A fitted model's guesses (not simulated directly)

ML-r²SCAN+U run on MnAs4O7 (Pmn2_1, #31) finished: bulk modulus B_0 = 18.5 GPa
ML-r²SCAN+rVV10 run on Th2AlGe (R-3m, #166) finished: bulk modulus B_0 = 79 GPa